Surrogate-model predictions

We ran ML-HSE06 on the C_O-V_O complex in periclase (MgO) and found that its energy lowering upon pairing, C_O(0) + v_O(+2) → C_O–v_O(+2) is 0.64 eV.
We ran surrogate HSE06 on a nearest-neighbor pair of Pd substituting for Si and B in place of one Si atom in 4H-SiC and found that its binding energy of the +1 complex is 0.6 eV.
When the P_N-H_i complex in wurtzite AlN is calculated with ML-predicted HSE06, the binding energy for P_N(0) + H_i(-1) → P_N–H_i(-1) is 0.25 eV.
We ran estimated HSE06 on a nearest-neighbor pair of a Zr atom occupying a Zn site and Sn at a Zn site in wurtzite ZnO and found that its pair binding energy for a Fermi level at the valence band's top is -1.63 eV.
We ran ML-HSE06 on the first-neighbour pair formed by Mn on the Ti sublattice and Cl at an interstitial site in anatase TiO2 [I41/amd] and found that its binding energy (positive if they attract) (Mn_Ti(-1) + Cl_i(-1) → Mn_Ti–Cl_i(-2)) is 0.25 eV.
We ran ML-predicted HSE06 on one C atom in an interstitial position next to a single Ti atom replacing Zr in monoclinic ZrO2 and found that its complex binding energy for total charge -2 is 0.78 eV.
We ran ML-estimated HSE06 on a complex of substitutional Si on the Ga sublattice and Sr at a Ga site in wurtzite GaN and found that its binding energy (positive if they attract) (between neutral defects) is 3.25 eV.
When the first-neighbour pair formed by substitutional B on the Hf site and the La-on-Hf substitution in monoclinic HfO2 is calculated with surrogate HSE06, the binding energy of the pair in charge state 0 is 1.98 eV.
We ran ML-HSE06 on an arsenic atom occupying a gallium site paired with antimony substituting for gallium in monoclinic Ga2O3 and found that its energy lowering upon pairing, As_Ga(+2) + Sb_Ga(+2) → As_Ga–Sb_Ga(+4) is -1.31 eV.